LaZrZnInNi (No. 12) was studied in ML-r2SCAN, where its intraband plasma frequency equals 2.47 eV.